Surrogate-model predictions

Task: estimate the ML-predicted r²SCAN+rVV10 result for a film of LaN(100) (Fm-3m) on LaAlO3(01-12) (R-3c).
Answer: interfacial work of separation 1.33 J/m2

Task: estimate the ML-predicted r²SCAN+rVV10 result for Pnma LaScO3(100) on Pnma YScO3(100).
Answer: interfacial work of separation 3.12 J/m2

Task: estimate the ML-predicted r²SCAN+rVV10 result for a film of Sr2Nb2O7(010) (Cmc2_1) on BaSnO3(110) (Pm-3m).
Answer: interfacial work of separation 1.16 J/m2

Task: estimate the ML-predicted r²SCAN+rVV10 result for a film of Nb3Sn(100) (Pm-3n) on Ir(100) (Fm-3m).
Answer: interfacial work of separation 5.76 J/m2